formula; space group; functional; remark; result
a-Pd71N29; -; ML-r2SCAN meta-GGA; a learned potential made the glass; formation energy 0.16 eV/atom
Sc5TaC2N4; Cmmm, #65; ML-r2SCAN meta-GGA; -; estimated band gap 0.00 eV